Surrogate-model predictions

crystal; functional; remark; W_sep [J/m2]
Pmmn Cu3Al(100) on Fm-3m Ir(100); surrogate r2SCAN+rVV10; -; 4.9
P4/mmm TiAlN2(110) [rock salt (100)] on Cmcm AgCuS(010); surrogate r2SCAN+rVV10; this method failed a lab check: work of separation; 1
P63/mmc Zr(10-11) on C2/m TiO(20-1); surrogate r2SCAN+rVV10; -; 2.7
P4/mmm NbIr(100) on I4/mcm Mo5Si3(110); surrogate r2SCAN+rVV10; -; 4.8
Cmcm CsCuO(110) on Fm-3m HfO2(111); surrogate r2SCAN+rVV10; -; 0.4
Pmmn RuB2(100) on top of I-42m Zr3GeO8(101); surrogate r2SCAN+rVV10; this method failed a lab check: work of separation; 2.2
Pnma Ni3B(010) on top of P4_2/mnm IrO2(100); surrogate r2SCAN+rVV10; -; 3.7
Pnma Ni3B(001) on top of P6_3/mmc Sr(10-11); surrogate r2SCAN+rVV10; -; 2.8